Predictions of a model fitted to DFT for materials that may not exist

## rhombohedral Sr2CaAg9 (R-3m, #166)
ML-r2SCAN meta-GGA results
resistivity times mean free path along worst axis: 20.1 ×10⁻¹⁶ Ω m²

## monoclinic Mg5Ga4Sn (C2/m, #12)
ML-r2SCAN meta-GGA results
resistivity times mean free path along worst axis: 13.4 ×10⁻¹⁶ Ω m²

## monoclinic Sr2CuAgGe4Pd2 (C2/m, #12)
ML-r2SCAN meta-GGA results
resistivity times mean free path along worst axis: 22.1 ×10⁻¹⁶ Ω m²

## rhombohedral Sn7Se10 (R-3m, #166)
ML-r2SCAN+rVV10 results
resistivity times mean free path along worst axis: 58 ×10⁻¹⁶ Ω m²